Estimates from a network trained on simulations for known or invented materials (not first-principles results):

ML-OFR2 run on BeTi8B15 (P-6m2) finished: G-modulus = 249 GPa
ML-HSE06 with spin–orbit coupling run on junction between ZnS and AlAs0.8125P0.125Sb0.0625 grown on Si0.03Ge0.97(001) (remark: this method failed a lab check) finished: CBO (second layer relative to the first layer) = 0.1 eV
ML-r²SCAN with HSE06 band edges run on CdZnTe2(001) covered by Hf2Au (remark: this method failed a lab check) finished: barrier height ΦBn = 0.6 eV
an ML model of a learned potential run on a-Al2O3–SiO2–Y2O3 (37.6 mol% Al2O3, 58.2 mol% SiO2, 4.3 mol% Y2O3) finished: ρ_mass = 2.7 g cm⁻³
ML-HSE06 run on amorphous Al78Si22 oxide (remark: a learned potential made the glass) finished: estimated electronic gap counting tail states = 5.4 eV
ML-r2SCAN run on amorphous SiO2/HfO2 with an oxide layer of 75% Ti and 25% C (remark: a learned potential made the glass; this method failed a lab check; the HfO2 is largely crystalline) finished: ΔVth = -0.17 V
ML-r2SCAN run on stack with a mixed oxide of indium (75%) and niobium (25%) between amorphous SiO2 and amorphous HfO2 (remark: a learned potential made the glass; this method failed a lab check; the HfO2 is largely crystalline) finished: ΔVth = -0.12 V
ML-r²SCANh run on Y3V4Bi9Cl12O22 (Imm2) finished: total (electronic + ionic) dielectric constant = 29